Surrogate-model predictions

ML-DFT-HSE06 run on alpha-OSn, cadmium–lanthanum defect pair (Cd_{Sn}–La_{Sn}) finished: E_b (positive means attraction) for Cd_{Sn} (q = 0) + La_{Sn} (q = +1) → (Cd_{Sn}–La_{Sn}) (q = +1) = 0.17 eV
ML-DFT-HSE06 run on zinc-blende GaAs (F-43m), C on As's site next to Re on Ga's site finished: E_b (positive means attraction) for C_{As} (q = -1) + Re_{Ga} (q = +2) → (C_{As}–Re_{Ga}) (q = +1) = 0.61 eV